- Ba3 O6 W1 (space group R$\bar{3}$): ML-r2SCAN meta-GGA electronic polarisability 21.0 Å³ per formula unit
- cubic Li$_2$S(110) grown on cubic K$_2$O(111): ML-r2SCAN+rVV10 interface dipole 0.70 eV
- Cs3 F19 Ge2 Mn1 Mo2 (space group Fm$\bar{3}$m): ML-r2SCAN+U hole density of states mass 9.9 m_e
- Al1 Pd5 Y12 (space group Immm): ML-r2SCAN meta-GGA interband ε2 (1.5 eV) 24.7
- Bi1 Te2 Tl1 (space group R$\bar{3}$m): ML-HSE06 hybrid DFT estimated least direct gap with spin-orbit coupling 0.10 eV
- MnRhIrBa (space group P-3): ML-r2SCAN meta-GGA interband ε2 (3 eV) 13.2
- Eu2 F1 K5 O13 Pu4 (space group P2$_1$/m): ML-r2SCAN shifted to the HSE06 gap Abbe number 12.3
- F3 Pb1 Rb1 (space group R3c): ML-r2SCAN + spin-orbit coupling r2SCAN gap with the coupling 3.53 eV
- C9 Ce8 Th1 (space group I4/mmm): ML-r2SCAN meta-GGA elastic constant (C44) 41.3 GPa
- SrSiP2 (space group I-42d): ML-r2SCAN meta-GGA estimated least direct gap slope with log volume 3.97 eV
- Ni3 Pd12 Pt3 Sb2 (space group P$\bar{6}$m2): ML-r2SCAN meta-GGA states at the Fermi level 0.713 per eV per atom
- Cl4 Cs1 Rb1 Tl2 (space group P2/m): ML-r2SCAN+rVV10 estimated least direct gap with spin-orbit coupling 3.64 eV
- Ba1 Gd1 Te2 (space group P6$_3$/mmc): ML-r2SCAN meta-GGA interband ε2 (1.25 eV) 3.95
- Co1 Ga1 Ni1 O4 (space group P$\bar{1}$): ML-r2SCAN+U highest phonon frequency 725 cm-1
- Au1 La3 Li2 (space group P4/mmm): ML-r2SCAN meta-GGA states at the Fermi level 0.85 per eV per atom
- Ca3 Mo2 O7 (space group Cc), calculated at 300 K: ML-r2SCAN+U median speed (heat carriers) 3.56 km/s